Learned estimates of DFT results for known or invented materials

ML-r²SCAN+rVV10 with HSE06 band edges predicts that lanthanum oxyfluoride (100) on monoclinic alumina (100) has a valence offset (film less substrate) of 0.40 eV. ML-r²SCAN, quasi-harmonic to first order gives Ba$_3$Ti$_2$O$_7$ (I4/mmm, #139) a mean linear thermal expansion at 300 K by r2SCAN of 12.2 10⁻⁶/K. ML-r2SCAN meta-GGA predicts that an amorphous SiO$_2$/HfO$_2$ gate stack with 75% Gd–25% Zr oxide dipole layer (remark: a learned potential made the glass; this method failed a lab check; the HfO2 is largely crystalline) has a threshold shift of -0.352 V. ML-r²SCAN+rVV10 gives AgInSnO$_4$ (I-4, #82) (evaluated at temperature T = 300 K) an isotopically pure lattice thermal conductivity of 1.35 W/(m K).